Q: What does ML-r²SCAN give for a largely disordered CrHf electrode on a-ZrO2 (remark: a learned potential made the glass; this method failed a lab check)?
A: The EWF is 3.58 eV.

Q: What does ML-r²SCAN with HSE06 band edges give for the point defect Mg_La in lanthanum tantalum oxynitride (Ima2) (in the growth that favours it most) (remark: further charges may be stable)?
A: The defect formation energy E^f for a mid-gap Fermi level is 2.46 eV.

Task: estimate the ML-r²SCAN result for laurionite-type lead hydroxide bromide.
Answer: ε_inf 4.61

Q: What does ML-HSE06 on a learned potential's paths give for vacancy-mediated thorium self-diffusion in potassium thorium selenide (K2Th2Se5) (Cmc21) (ion charge: 1, path: the easiest)?
A: The E_m is 1.39 eV.